Surrogate-model predictions

Formula	Theory	Remark	Work of separation [J m-2]
film of Os(0001) on V-terminated V3Si(001)	ML-r2SCAN+rVV10	this method has passed no lab check, and failed one on pairs that react	5.12
Fm-3m Pb(100) on P-3m1 Li2CeP2(0001)	ML-r2SCAN+rVV10	this method failed a lab check: work of separation	0.56
I4/mcm CsN3(112) on a Fm-3m LaP(100) substrate	ML-r2SCAN+rVV10	-	0.55
film of Y(0001) on B-terminated Mo2B(001)	ML-r2SCAN+rVV10	this method has passed no lab check, and failed one on pairs that react	3.55
Pm-3m PrMg(110) on a Fm-3m LaN(100) substrate	ML-r2SCAN+rVV10	this method failed a lab check: work of separation	1.17
P4/mbm V3B2(110) on a R-3m Ba3Nb2O8(01-12) substrate	ML-r2SCAN+rVV10	this method failed a lab check: work of separation	1.99
P4/nmm WO3(001) on a R-3c LaAlO3(01-12) substrate	ML-r2SCAN+rVV10	-	2.33
Fm-3m Pd(110) on P21/c As2Se3(010)	ML-r2SCAN+rVV10	this method failed a lab check: work of separation	2.18
P2_1/c As2Se3(010) on a P4/nmm LaCuOSe(100) substrate	ML-r2SCAN+rVV10	-	0.5
P63/mmc ScAl3C3(0001) on P63mc ZnO(0001)B	ML-r2SCAN+rVV10	-	3.72
Pm-3m VRh3(100) on Pnnm RuP2(101)	ML-r2SCAN+rVV10	this method failed a lab check: work of separation	4.32
Pm-3m VTc(110) on a P-42_1c Pd4S(001) substrate	ML-r2SCAN+rVV10	-	4.57
P6/mmm MgB2(10-10) on a Pbcn W2C(101) substrate	ML-r2SCAN+rVV10	-	5.8
P6_3mc PbI2(0001) on a P-3m1 Mg3Sb2(10-11) substrate	ML-r2SCAN+rVV10	-	0.26
Pm-3m ScPt3(100) on I4/mmm WSi2(110)	ML-r2SCAN+rVV10	-	4.47
P4_132 Ta3Al2C(110) on a P2_1/m TaSe3(10-2) substrate	ML-r2SCAN+rVV10	-	1.79
P6_3/mmc Zn(0001) on a P6_3/mmc Zr2InN(0001) substrate	ML-r2SCAN+rVV10	-	3.08
Ia-3 La2O3(110) on P-43m Cu3VSe4(110)	ML-r2SCAN+rVV10	-	1.05
film of Pd(111) on CoSi2(110)	ML-r2SCAN+rVV10	this method has passed no lab check, and failed one on pairs that react	4.24
Fm-3m Cu(111) on a Pm-3m LaCd(111) substrate	ML-r2SCAN+rVV10	-	2.24
P4_2/mnm RuO2(100) on a Fm-3m LaH2(111) substrate	ML-r2SCAN+rVV10	-	4.43
Fm-3m ScSb(100) on a P-1 Nb2Se9(010) substrate	ML-r2SCAN+rVV10	this method failed a lab check: work of separation	0.67
P63/mmc Ti3Al(0001) on R-3m GeSb2Te4(0001)	ML-r2SCAN+rVV10	this method failed a lab check: work of separation	1.67
Im-3m Fe(100) on a Pm-3m RbGeI3(100) substrate	ML-r2SCAN+rVV10	this method failed a lab check: work of separation	1.26